Estimated by a model fitted to DFT

Within ML-predicted r2SCAN+rVV10, cubic TiRu (110) on rhombohedral Bi (0001) is found to have an interface separation energy of 1.89 J/m².